Rough figures, taken from calculations and perturbed at random

According to approximate HSE06, a single Si atom replacing Hf immediately neighbouring Y substituting for Hf in hafnon, HfSiO4 has an energy released by the reaction Si_Hf(0) + Y_Hf(-1) → Si_Hf–Y_Hf(-1) of 0.1 eV.

According to approximate HSE06, N on the Ge site beside B on the Ge site in germanium has an energy lowering upon pairing, B_Ge(-1) + N_Ge(-1) + 2 e⁻ → B_Ge–N_Ge(-4) of 0.01 eV.